| formula | symmetry | theory | cohesive energy [eV per atom] |
|---|---|---|---|
| Ca6BeZn2Cu3O12 | I222 | ML-DFT (r2SCAN) | 4.97 |
| PaRbS₃ | I-4m2 | ML-r²SCAN+rVV10 | 5.18 |
| Rh₂Ni₂Al₄LaCa | P4/nmm | ML-DFT (r2SCAN) | 4.79 |
| Cd₆Eu₅Ac₁₀Sb₁₅O₃ | Cmcm | ML-r²SCAN+rVV10 | 4.27 |
| Sn₄AgAl₃La₂ | P-4m2 | ML-DFT (r2SCAN) | 3.79 |
| MgPdAl2 | Pnma | ML-DFT (r2SCAN) | 3.76 |
| Ag₃Dy₃Sr₃Cs₂Te₁₁ | P2/c | ML-DFT (r2SCAN) | 3.76 |
| Sr₁₁GeSb₂₄O₇₂ | Pm | ML-DFT (r2SCAN) | 4.61 |
| CuNi₃ | Pnma | ML-DFT (r2SCAN) | 4.41 |
| Ta8Nb9Sn4C11 | R-3m | ML-DFT (r2SCAN) | 7.41 |
| Ca2Cu4GaAl3 | P-4m2 | ML-DFT (r2SCAN) | 3.61 |
| Cu2BeGeS4 | Pmn21 | ML-DFT (r2SCAN) | 4.01 |
| NpCs₃Se₄ | P2/c | ML-r²SCAN+rVV10 | 3.70 |
| Pd₃RbK₂Cl₁₈ | R-3m | ML-DFT (r2SCAN) | 2.57 |
| W₆Sc₂Se₁₀S₃O₂ | Immm | ML-DFT (r2SCAN) | 5.33 |
| BAlS₃ | P2₁/m | ML-r²SCAN+rVV10 | 4.70 |
| AgSrI₂F | P2₁/m | ML-r²SCAN+rVV10 | 3.70 |
| La₁₅MoO₁₆Ir₃S₈Cl | Pm | ML-DFT (r2SCAN) | 6.52 |
| Al₂FeMo₃Mn₂ | C2/m | ML-DFT (r2SCAN) | 4.55 |
| In₃La₆O | Cmc2₁ | ML-DFT (r2SCAN) | 4.35 |
| SnCe₂Cl₂ | R-3m | ML-r²SCAN+rVV10 | 4.77 |
| ZnNiCoB | F-43m | ML-DFT (r2SCAN) | 4.40 |
| La₂Pd₂GeBi | P-6m2 | ML-DFT (r2SCAN) | 4.71 |
| Ni₃Cu₂S₄ | R-3m | ML-r²SCAN+rVV10 | 4.25 |
| Fe₂TlKO₈ | P2/c | ML-DFT (r2SCAN) | 3.92 |
| CeGe₂B₂ | Fddd | ML-DFT (r2SCAN) | 5.23 |
| Bi₄Pd₄Sn₃ | I-42m | ML-DFT (r2SCAN) | 3.46 |
| CuNi₄Ag₅ | Fm-3m | ML-DFT (r2SCAN) | 3.44 |
| BaGa(PO4)2 | C2/m | ML-DFT (r2SCAN) | 5.36 |
| La2Pt4In3Al | P-4m2 | ML-DFT (r2SCAN) | 5.05 |
| Bi₃Rh₁₀Sc₇ | C2/m | ML-DFT (r2SCAN) | 5.29 |
| UTl₂Se₃O₁₂ | R-3m | ML-DFT (r2SCAN) | 4.09 |